A fitted model's guesses

formula  symmetry  system  functional  remark  result
crystalline W3AlN4/a-Al2O3 interface, with 4.5 O/nm² at the interface  -  -  ML-r²SCAN  a learned potential made the glass  unrelaxed work of separation 4.02 J/m²
amorphous Si63Al37 oxynitride with 39% N  -  -  an ML model of a learned potential  -  density 2.77 g/cm³
CsNaPdSb2  Cmcm, No. 63  -  ML-r²SCAN+rVV10  -  formation energy -0.54 eV per atom
R-3 ZnPtF6(01-12) grown on R-3c Ga2O3(0001)  -  -  ML-r²SCAN+rVV10  this method failed a lab check  work of separation 0.53 J/m²
Y2Te3  Fddd  (001) surface  ML-r²SCAN+rVV10  -  surface energy 0.53 J/m²
Pu8Cl4O2IBr  Pmm2, No. 25  -  ML-r²SCAN  -  bulk modulus 35.9 GPa
I41/amd Sn(100) on P42/mcm AgTaF6(001)  -  -  ML-r²SCAN+rVV10 with HSE06 band edges  this method failed a lab check  electron barrier 2.15 eV
BL CoNiSe4  -  -  ML-r²SCAN+rVV10  this method failed a lab check  work of separation 0.686 J/m²
CsCaPS4  P21/m  -  ML-G0W0 with spin-orbit coupling  -  estimated band gap 4.69 eV
Fe3Ir2TeS12  P21/m  -  ML-r²SCAN  -  electronic permittivity by r2SCAN 15.1
Sc2SnO2S3(001) slab  Pnma, No. 62  from the bulk band edges  ML-r²SCAN  -  ionization energy 6.53 eV
Nb4In3SnO8  P2_1, No. 4  -  ML-r²SCAN+rVV10  -  estimated band gap 0.00 eV
β-(AlxGa1−x)2O3 (x = 0.75)/β-Ga2O3 interface on β-Al1.25Ga0.75O3(001)  -  -  an ML model of a dielectric-dependent hybrid with spin–orbit coupling  this method failed a lab check  hole barrier from the first layer into the second -0.29 eV
monolayer PdSe2 on VTe2  -  -  ML-r²SCAN+rVV10 with HSE06 band edges  this method failed a lab check  electron barrier 1.18 eV
RuAu  P4/nmm  -  ML-r²SCAN+rVV10  -  shear modulus 68 GPa
CaCo2O4  P4_122, No. 91  -  ML-r²SCAN, quasi-harmonic to first order  -  mean linear thermal expansion at 300 K by r2SCAN 7.2 10⁻⁶/K